Estimates from a network trained on simulations for known or invented materials (not calculations).

ML-r2SCAN run on Mg₂CdSe₃ (magnesium cadmium selenide) in Pmm2, orthorhombic finished: average linear thermal expansion coefficient at room temperature = 5.3 ppm/K
ML-r2SCAN run on YAuGe in P63mc finished: average linear thermal expansion coefficient at room temperature = 12.9 ppm/K
ML-r2SCAN run on Y6WO12 in R-3 finished: average linear thermal expansion coefficient at room temperature = 7.9 ppm/K
ML-r2SCAN, quasi-harmonic to first order run on La7Y3Ge2Pd24 in P21/m finished: r2SCAN-calculated average linear thermal expansivity at room temperature = 12.4 ppm/K
ML-r2SCAN, quasi-harmonic to first order run on Cu₃Ge₅P₆ in I-43m, cubic finished: r2SCAN-calculated average linear thermal expansivity at room temperature = 11.0 ppm/K
ML-r2SCAN run on Ni₃ZnO₄ (nickel zinc oxide) in P6₃mc, hexagonal finished: average linear thermal expansion coefficient at room temperature = 5.6 ppm/K
ML-r2SCAN+rVV10, quasi-harmonic to first order run on CaCd₂ZnTe₄ (calcium cadmium zinc telluride) in I-4, tetragonal finished: r2SCAN-calculated average linear thermal expansivity at room temperature = 4.7 ppm/K
ML-r2SCAN run on Sc₂AsSe in P6₃/mmc, hexagonal finished: average linear thermal expansion coefficient at room temperature = 11.3 ppm/K
ML-r2SCAN, quasi-harmonic to first order run on C₁₇H₁₄O₂ in Cc, monoclinic finished: r2SCAN-calculated average linear thermal expansivity at room temperature = 21.3 ppm/K
ML-r2SCAN, quasi-harmonic to first order run on Al₂RhO₅ (aluminum rhodium oxide) in P-1, triclinic finished: r2SCAN-calculated average linear thermal expansivity at room temperature = 5.5 ppm/K
ML-r2SCAN run on Ru₃Zn intermetallic in Pm-3n, cubic finished: average linear thermal expansion coefficient at room temperature = 8.7 ppm/K
ML-r2SCAN run on LaSc8Si3Pd in R3m finished: average linear thermal expansion coefficient at room temperature = 10.6 ppm/K
ML-r2SCAN run on Ba₅Hg₃WO₃ (barium mercury tungsten oxide) in R-3m, rhombohedral finished: average linear thermal expansion coefficient at room temperature = 18.5 ppm/K
ML-r2SCAN+rVV10 run on Ni₄InSb (nickel indium antimonide) in Cmcm, orthorhombic finished: average linear thermal expansion coefficient at room temperature = 13.2 ppm/K
ML-r2SCAN run on Sc₅Tm₃Tb₃Rb₃O₁₈ in C2/c, monoclinic finished: average linear thermal expansion coefficient at room temperature = 8.7 ppm/K
ML-r2SCAN, quasi-harmonic to first order run on SrY₄InO₂ (strontium yttrium indium oxide) in Imm2, orthorhombic finished: r2SCAN-calculated average linear thermal expansivity at room temperature = 11.1 ppm/K